Values estimated by a neural network for possibly hypothetical materials:

I-42m Zr3GeO8(103) on P42/mnm SnO2(100), fit 3 by ML-r2SCAN+rVV10 with HSE06 band edges → Ev(Zr3GeO8) - Ev(SnO2) 0.32 eV
grossite CaAl4O7(100)/TiO2(101) (I41/amd) interface by ML-r2SCAN+rVV10 with HSE06 band edges → Ev(CaAl4O7) - Ev(TiO2) 0.28 eV
P63mc MgTe(11-20) on C2/c Bi2Se3O10(100) by ML-r2SCAN+rVV10 with HSE06 band edges → Ev(MgTe) - Ev(Bi2Se3O10) 2.53 eV
I-43d Bi4Si3O12(100) on F-43m NdPdBi(110), fit 2 by ML-r2SCAN+rVV10 with HSE06 band edges (remark: 4f levels left out) → Ev(Bi4Si3O12) - Ev(NdPdBi) -3.28 eV
rhombohedral Bi2Te2Se(0001)/hexagonal MoS2(0001) interface by ML-r2SCAN+rVV10 with HSE06 band edges → Ev(Bi2Te2Se) - Ev(MoS2) 0.27 eV
triclinic Te3SeO8(001)/rhombohedral BaSiF6(11-20) interface by ML-r2SCAN+rVV10 with HSE06 band edges → Ev(Te3SeO8) - Ev(BaSiF6) 3.26 eV
scheelite-type HfGeO4(001)/cubic BaSnO3(100) interface by ML-r2SCAN+rVV10 with HSE06 band edges → Ev(HfGeO4) - Ev(BaSnO3) -1.13 eV
cubic ZnSe(110)/rhombohedral Bi2Te2S(0001) interface by ML-r2SCAN+rVV10 with HSE06 band edges → Ev(ZnSe) - Ev(Bi2Te2S) -0.68 eV